Estimates, from a fitted model

# ML-estimated thermal conductivity κ [W/mK]; ML-estimated formation enthalpy [eV/atom]; ML-estimated atomic volume Ω [Å³ per atom]
GaMg₃Sb₃, 2.25 -0.36 28
Ga₀.₆Cd₀.₄, 39.1 0.00 20
ZnSnP₁.₈As₀.₂, 4.26 -0.30 23
KAgI₂, 0.409 -0.99 37
KSmW₂O₈, 2.64 -2.71 13.6
Mn₁₂Zr₇Ca₂, 3.87 -0.18 17.2
H₃Bi₂I₆Cl₃ (P3̄m1), 0.474 -0.43 31
Mn₃Si₂S₆, 2.93 -0.94 19.9
ErFeSrO₄ (Ccc2), 3.37 -2.98 13.0
GaNaSi₃O₈ (P1̄), 2.37 -2.90 12.9
WS2F2, 2.65 -1.50 19.5
Fe1.98Mg0.02SiO4 (Pnma), 2.92 -2.21 10.9
AuAgBr₃Cl, 0.383 -0.33 28
MnGeSe₃, 2.78 -0.55 24
RhZrAs, 6.2 -1.13 16.3
Zn₂GeSe₄, 2.66 -0.64 24